Machine-learning estimates, not calculations

estimated r2SCAN+rVV10 gives a film of cubic LaCd(110) on trigonal CaI2(0001) (remark: this method failed a lab check: work of separation) a work of separation of 0.3 J/m².

estimated r2SCAN+rVV10 gives I4/mmm Y2BiO2(001) on Pm-3m FeNi3(100) a work of separation of 2.7 J/m².

estimated r2SCAN+rVV10 gives Mo(110) on top of Cu2O(111) (remark: this method failed a lab check: a work of adhesion's change between two substrates) a work of separation of 3.01 J/m².

estimated r2SCAN+rVV10 predicts that a film of hexagonal Zn(0001) on cubic HfRu(111) has a work of separation of 3.49 J/m².

estimated r2SCAN+rVV10 gives a film of antifluorite Rh2P(111) on B2 PrMg(100) a work of separation of 3.05 J/m².

estimated r2SCAN+rVV10 predicts that a film of trigonal Zr5Te6(11-20) on trigonal HfTe2(0001) has a work of separation of 0.61 J/m².

estimated r2SCAN+rVV10 predicts that a film of marcasite-type CuSe2(010) on trigonal Ag2F(01-11) has a work of separation of 0.85 J/m².

estimated r2SCAN+rVV10 gives a film of bcc Mo(111) on fluorite CaF2(111) (remark: this method failed a lab check: work of separation) a work of separation of 0.73 J/m².

estimated r2SCAN+rVV10 predicts that a film of hexagonal La(0001) on cubic Fe(110) has a work of separation of 3.07 J/m².

estimated r2SCAN+rVV10 gives a film of cubic ZrC(100) on tetragonal TaTe4(100) a work of separation of 0.84 J/m².

estimated r2SCAN+rVV10 gives a film of cubic FeNi3(111) on cubic SrMg(110) a work of separation of 2.43 J/m².

estimated r2SCAN+rVV10 gives Os(0001) on top of HfSi2(101) (remark: this method has passed no lab check, and failed one on pairs that react) a work of separation of 3.97 J/m².

estimated r2SCAN+rVV10 gives a film of rhombohedral NaHF2(01-12) on rhombohedral RbLaS2(10-11) a work of separation of 0.37 J/m².

estimated r2SCAN+rVV10 predicts that Pnma GeS(001) on Pnma GdAlO3(001) has a work of separation of 0.52 J/m².

estimated r2SCAN+rVV10 predicts that P63/mmc VP(10-10) on Fd-3m ZnRh2O4(100) (remark: this method failed a lab check: work of separation) has a work of separation of 2.66 J/m².

estimated r2SCAN+rVV10 gives Im-3m Li(110) on P63/mmc ZrNi3(10-11) a work of separation of 2.65 J/m².

estimated r2SCAN+rVV10 gives Zr(0001) on WSi-ended W5Si3(110) (W5Si3 structure) (remark: this method has passed no lab check, and failed one on pairs that react) a work of separation of 4.33 J/m².

estimated r2SCAN+rVV10 gives I4/mmm Bi2O2Se(112) on Pnma GaO2H(100) a work of separation of 0.38 J/m².

estimated r2SCAN+rVV10 predicts that P42/nmc HfO2(001) on Fm-3m RbCl(100) has a work of separation of 0.34 J/m².

estimated r2SCAN+rVV10 predicts that a film of tetragonal Ni3P(110) on cubic ScPtSb(110) (remark: this method failed a lab check: work of separation) has a work of separation of 2.18 J/m².

estimated r2SCAN+rVV10 gives a film of tetragonal TaP(103) on hexagonal WC(10-11) a work of separation of 3.5 J/m².

estimated r2SCAN+rVV10 predicts that Pn-3m Cu2O(110) on Fm-3m RbI(110) has a work of separation of 0.78 J/m².

estimated r2SCAN+rVV10 gives a film of tetragonal Nb5Te4(110) on trigonal TiSe2(0001) a work of separation of 0.32 J/m².

estimated r2SCAN+rVV10 gives Tl(0001) on top of baddeleyite-type ZrO2(001) (remark: this method failed a lab check: a work of adhesion's change between two substrates) a work of separation of 0.49 J/m².

estimated r2SCAN+rVV10 predicts that I4/mcm Ni2B(101) on Fm-3m YP(100) has a work of separation of 2.55 J/m².

estimated r2SCAN+rVV10 gives Be(0001) on top of C49-type TiSi2(010) (remark: this method has passed no lab check, and failed one on pairs that react) a work of separation of 2.63 J/m².

estimated r2SCAN+rVV10 gives Ca(001) on top of ZnO(10−10) (remark: this method failed a lab check: a work of adhesion's change between two substrates) a work of separation of 1.9 J/m².

estimated r2SCAN+rVV10 predicts that a film of cubic YZn(111) on rhombohedral NiTiO3(0001) (remark: this method failed a lab check: work of separation) has a work of separation of 3.26 J/m².

estimated r2SCAN+rVV10 gives a film of perovskite KMgH3(100) on rock-salt LiH(100) a work of separation of 0.24 J/m².

estimated r2SCAN+rVV10 predicts that I41md NbP(001) on Pm-3m ZrRu(100) has a work of separation of 5.94 J/m².

estimated r2SCAN+rVV10 gives a film of rock-salt KH(110) on trigonal BaMg2As2(0001) a work of separation of 0.76 J/m².

estimated r2SCAN+rVV10 gives I4/mmm Ba4As2O(110) on Pnma BiF3(100) a work of separation of 1.27 J/m².